Machine-learning estimates, not calculations

formula & method & remark & ideal work of separation [J m-2] \\
\hline
Fm-3m GdSb(100) on 6H SiC(0001)B & ML-r²SCAN+rVV10 & this method failed a lab check: work of separation & 2.44 \\
NbP(101) [I41md] with an Ag3Sn(100) [Pmmn] overlayer & ML-r²SCAN+rVV10 & - & 1.98 \\